ML estimates for known or invented materials (not calculations)

[ML-r2SCAN+U+rVV10] TiO(SeO3) (I-4): estimated Eg^dir = 3.25 eV
[ML-r2SCAN+U] AgMnW₂O₈ (C2/m, no. 12): estimated Eg^dir = 1.25 eV
[ML-DFT (r2SCAN)] InLi₃N₂ (Ibam, no. 72): estimated Eg^dir = 1.76 eV
[ML-hybrid DFT (HSE06)] CdRb₂K₇Cl₁₁ (I4/mcm, no. 140): estimated Eg^dir = 5.55 eV